# Properties predicted by machine learning for materials that may not exist (not simulated directly)

[ML-r²SCAN+rVV10 with HSE06 band edges] Mg16SbS15 (Fmm2, orthorhombic), Sb interstitial, in the growth that favours it most (remark: further charges may be stable): ΔH_f (E_F = E_VBM + E_g/2) = 2.30 eV
[an ML model of the study of adsorption in HSE06+D4 (starting from r²SCAN's structures)] Ga4W2Hf (I4/mmm, tetragonal), (1 0 1)-oriented surface: E_ads(H) from HSE06+D4 = -0.77 eV
[ML-DFT (r2SCAN)] cobalt (P63/mmc, hexagonal), single tin impurity atom: solution energy relative to the elemental solute = 0.71 eV
[ML-DFT (r2SCAN)] Au8KP14 (P-3m1, trigonal): formation energy = -0.18 eV/atom